Machine-learning estimates, not calculations

marcasite-type CuSe$_{2}$(001)/rhombohedral Sr$_{2}$NBr(10-11) | surrogate r²SCAN+rVV10 (remark: this method failed a lab check: work of separation) | work of separation: 1.19 J/m²
trigonal ZrTe$_{2}$(0001)/orthorhombic BaZnOS(011) | surrogate r²SCAN+rVV10 (remark: this method failed a lab check: work of separation) | work of separation: 0.38 J/m²
cubic ZnAl$_{2}$O$_{4}$(100)/cubic GaP(100) | surrogate r²SCAN+rVV10 | work of separation: 2.43 J/m²
hexagonal Ti(10-10)/rhombohedral RbTmO$_{2}$(10-14) | surrogate r²SCAN+rVV10 (remark: this method failed a lab check: work of separation) | work of separation: 1.75 J/m²
C2/m Hf2Te(001) on P-3m1 CaCd2As2(0001) | surrogate r²SCAN+rVV10 (remark: this method failed a lab check: work of separation) | work of separation: 0.74 J/m²
Sb(0001) on top of TiAl-terminated Ti$_{3}$AlN(001) | surrogate r²SCAN+rVV10 (remark: this method has passed no lab check, and failed one on pairs that react) | work of separation: 1.64 J/m²
cubic ZrRu(110)/cubic ScB$_{12}$(110) | surrogate r²SCAN+rVV10 | work of separation: 4.43 J/m²
Fm-3m HoTe(100) on Pnma Nb2C(201) | surrogate r²SCAN+rVV10 | work of separation: 2.13 J/m²
P4/nmm LaSF(001) on Pm-3m RbGeI3(100) | surrogate r²SCAN+rVV10 | work of separation: 0.39 J/m²
Fd-3m MgCu2(100) on Pm-3m YZn(100) | surrogate r²SCAN+rVV10 | work of separation: 2.86 J/m²
rhombohedral PdCoO$_{2}$(0001)/CsCl-type NdHg(100) | surrogate r²SCAN+rVV10 | work of separation: 5.14 J/m²
cubic Ge(100)/monoclinic As$_{2}$S$_{3}$(010) | surrogate r²SCAN+rVV10 | work of separation: 0.56 J/m²
CrB-type NiB(110)/L21 Co$_{2}$FeAl(100) | surrogate r²SCAN+rVV10 | work of separation: 4.2 J/m²
rock-salt PaAs(100)/tetragonal Ba$_{2}$CaWO$_{6}$(110) | surrogate r²SCAN+rVV10 (remark: this method failed a lab check: work of separation) | work of separation: 2.2 J/m²
hexagonal ZrB$_{2}$(10-11)/bcc Mo(111) | surrogate r²SCAN+rVV10 | work of separation: 3.86 J/m²
tetragonal TaMoN(001)/cubic TaC(100) | surrogate r²SCAN+rVV10 | work of separation: 3.91 J/m²
cubic TiC(100)/hexagonal Pt$_{2}$Ge(10-11) | surrogate r²SCAN+rVV10 | work of separation: 2.76 J/m²
rhombohedral Ti$_{5}$Al$_{2}$C$_{3}$(0001)/orthorhombic CaAg(010) | surrogate r²SCAN+rVV10 | work of separation: 1.95 J/m²
P6/mmm MgB2(10-11) on Fm-3m SnTe(110) | surrogate r²SCAN+rVV10 (remark: this method failed a lab check: work of separation) | work of separation: 1.23 J/m²
cubic RbBr(100)/trigonal CaZn$_{2}$As$_{2}$(0001) | surrogate r²SCAN+rVV10 | work of separation: 0.36 J/m²
tetragonal TaAs(101)/tetragonal ZnCN$_{2}$(110) | surrogate r²SCAN+rVV10 (remark: this method failed a lab check: work of separation) | work of separation: 0.96 J/m²
Ti(0001) on PtCoO2(11−20) (delafossite structure) | surrogate r²SCAN+rVV10 (remark: this method has passed no lab check, and failed one on pairs that react) | work of separation: 5.2 J/m²
cubic MgPd(100)/fcc Cu(111) | surrogate r²SCAN+rVV10 | work of separation: 3.09 J/m²
hexagonal Mg(10-10)/tetragonal HfH$_{2}$(112) | surrogate r²SCAN+rVV10 | work of separation: 1.74 J/m²
Y(0001) on top of MgWO$_{4}$(010) | surrogate r²SCAN+rVV10 (remark: this method failed a lab check: a work of adhesion's change between two substrates) | work of separation: 2.32 J/m²
hexagonal ZnS(10-10) [4H polytype]/orthorhombic Rb$_{2}$PtS$_{2}$(011) | surrogate r²SCAN+rVV10 | work of separation: 0.63 J/m²
Fm-3m Pt(110) on I4/mmm Ca4P2O(110) | surrogate r²SCAN+rVV10 (remark: this method failed a lab check: work of separation) | work of separation: 2.71 J/m²
orthorhombic Sr$_{3}$GeO(100)/orthorhombic Sr$_{2}$Nb$_{2}$O$_{7}$(010) | surrogate r²SCAN+rVV10 | work of separation: 1.14 J/m²
Tl(0001) on top of GaPO$_{4}$(01−12) | surrogate r²SCAN+rVV10 (remark: this method failed a lab check: a work of adhesion's change between two substrates) | work of separation: 0.34 J/m²
Pm-3m ZrRu(100) on P63/mmc Be(10-10) | surrogate r²SCAN+rVV10 | work of separation: 4.78 J/m²
tetragonal MnAl(001)/antifluorite Na$_{2}$Te(111) | surrogate r²SCAN+rVV10 (remark: this method failed a lab check: work of separation) | work of separation: 0.56 J/m²
I41/amd Sn(110) on Fm-3m Pb(111) | surrogate r²SCAN+rVV10 | work of separation: 1.07 J/m²